| formula | symmetry | method | result |
|---|---|---|---|
| AcAs2 | P63/mmc | ML-r²SCAN | interband ε2 (5 eV) 9.7 |
| Y2PuNi4Ge5 (yttrium plutonium nickel germanide) | P-6m2 | ML-r²SCAN | largest atomic moment 4.4 μB |